Machine-learning estimates, not calculations

Formula, Functional, Remark, Work of separation [J/m²]
Ca(110) (Fm-3m)/Lu2Ti2O7(110) (Fd-3m) stack, surrogate r2SCAN+rVV10, this method failed a lab check: work of separation, 1.45
Yb(111) (Fm-3m)/Cu2CdSnS4(001) (I-42m) stack, surrogate r2SCAN+rVV10, this method failed a lab check: work of separation, 2.11
Ca4Sb2O(001) (I4/mmm)/RbI(100) (Fm-3m) stack, surrogate r2SCAN+rVV10, -, 0.23
Nb3Ge(100) (Pm-3n)/BaH2(100) (Pnma) stack, surrogate r2SCAN+rVV10, this method failed a lab check: work of separation, 1.71
V(111) (Im-3m)/Ir4Si5(100) (P2_1/m) stack, surrogate r2SCAN+rVV10, -, 4.91
Nb2B3(111) (Cmcm)/YZn(110) (Pm-3m) stack, surrogate r2SCAN+rVV10, -, 3.03
TiN(100) (Fm-3m)/LaSF(001) (P4/nmm) stack, surrogate r2SCAN+rVV10, this method failed a lab check: work of separation, 0.94
NiAl(110) (Pm-3m)/Gd2BiO2(101) (I4/mmm) stack, surrogate r2SCAN+rVV10, -, 1.23
Fd-3m Pd13Te3(100) on P4/nmm PbClF(001), surrogate r2SCAN+rVV10, this method failed a lab check: work of separation, 0.8
Nb3Te4(10-10) (P6_3/m)/W(100) (Pm-3n) stack, surrogate r2SCAN+rVV10, -, 2.74
TlF3(101) (Pnma)/KI(110) (Fm-3m) stack, surrogate r2SCAN+rVV10, -, 0.54
I41md TaAs(103) on P41212 TeO2(110), surrogate r2SCAN+rVV10, this method failed a lab check: work of separation, 0.99
Cu2CdSnTe4(101) (I-42m)/ZnF2(110) (P4_2/mnm) stack, surrogate r2SCAN+rVV10, -, 0.68
SrHg(100) (Pm-3m)/NbIr3(100) (Pm-3m) stack, surrogate r2SCAN+rVV10, -, 3.14
Ti(0001) deposited on YTaO4(010) (M′-fergusonite structure), surrogate r2SCAN+rVV10, this method failed a lab check: a work of adhesion's change between two substrates, 2.18
Hf2N2S(01-11) (P-3m1)/BeSe(110) (F-43m) stack, surrogate r2SCAN+rVV10, -, 0.94